Approximate values from a learned model for real and hypothetical materials.

| formula | space group | theory | static dielectric constant κ |
|---|---|---|---|
| Rh2Hf3O9 | R-3c | ML-r²SCAN | 19.5 |
| Rb3V2CuI2Cl10 | I-4, No. 82 | ML-r²SCAN+U+rVV10 and HSE06 | 7.6 |
| KBa4Sb3O | I4/mcm, No. 140 | ML-r²SCAN and r²SCAN+rVV10 | 15.2 |
| Na2Ru3O7 | P2_1/m, No. 11 | ML-r²SCAN | 15.9 |
| La3AlO6 | P-42_1m, No. 113 | ML-r²SCAN | 17.7 |
| ScPoI | Pmmn, No. 59 | ML-r²SCAN and r²SCAN+rVV10 | 14.7 |
| Hf3GeO8 | I-42m, No. 121 | ML-HSE | 23.2 |
| BaCaHgP2 | P-1, No. 2 | ML-r²SCAN and r²SCAN+rVV10 | 20.6 |
| MnIrF6 | P-42m | ML-r²SCAN+U and HSE06 | 5.45 |
| Sm4Si2O7S3 | I41/amd | ML-r²SCAN | 18.1 |
| Rb2NbCl6 | I4/mmm, No. 139 | ML-r²SCAN and r²SCAN+rVV10 | 6.8 |
| V4Sb6O23 | P2_1, No. 4 | ML-r²SCAN+U and HSE06 | 17.4 |
| Li2LaGaS4 | I-42m, No. 121 | ML-r²SCAN | 14.5 |
| scandium bromide | P-1, No. 2 | ML-r²SCAN | 7.3 |
| Na4MnO4 | Cmcm, No. 63 | ML-r²SCAN+U and HSE06 | 7.5 |
| SbON | P21/c | ML-r²SCAN | 11.8 |